| crystal | space group | system | functional | remark | result |
|---|---|---|---|---|---|
| Ta2C deposited on BAs(110) | - | - | ML-r²SCAN | - | interface energy 1.52 J/m² |
| NbPdPtGa intermetallic | P4mm, tetragonal | - | ML-r²SCAN | - | shear modulus 78 GPa |
| Co3Ge6O6(SnN2)3N4 | P3, trigonal | - | ML-PBE0 | - | static dielectric constant 9.2 |
| YCoSi3 (yttrium cobalt silicide) | I4mm, tetragonal | - | ML-r²SCAN | without LO-TO splitting | highest zone-center phonon frequency 412 cm⁻¹ |
| BaSnO3(100) with an AgScO2(0001) overlayer | - | - | ML-r2SCAN+rVV10 | this method failed a lab check | work of separation 1.59 J/m² |
| Sc5Pt4Hg intermetallic | R-3m, rhombohedral | - | ML-r²SCAN | - | estimated band gap 0.00 eV |
| Ga11Fe22Ge (gallium iron germanide) | P-43m, cubic | (100) surface plane | ML-RPBE | - | adsorption energy of O by RPBE -0.46 eV |
| Bi15V16AsO64 | I-4m2, tetragonal | - | ML-r²SCAN | - | mean electron effective mass 3.9 electron masses |
| MgIr2Ga intermetallic | P6_3/mmc, hexagonal | (0001) surface plane | ML-r2SCAN+rVV10 | - | work function 3.80 eV |
| MgGa2Sb2Te | Imm2 | - | ML-r2SCAN+rVV10 | - | estimated band gap 0.98 eV |
| VAsF5 | C2/c, monoclinic | - | ML-r2SCAN+U | - | estimated band gap 2.32 eV |
| Ba2MgAg3Bi4 intermetallic | R3, rhombohedral | - | ML-r2SCAN+rVV10 | - | estimated band gap 0.00 eV |